ML estimates for real and hypothetical materials (not calculations):

ML-r2SCAN+rVV10 with HSE06 band edges predicts that a S-site vacancy (V(S)) in ZnPSeS2 (space group C2/m) (defect formation energy minimized over growth conditions) (remark: further charges may be stable) has a defect formation energy at mid-gap of 0.75 eV.

ML-r2SCAN with HSE06 band edges gives N replacing O (N(O)) in Lu2Ti4O11 (space group C2/c) (defect formation energy minimized over growth conditions) (remark: further charges may be stable) a defect formation energy at mid-gap of 2.00 eV.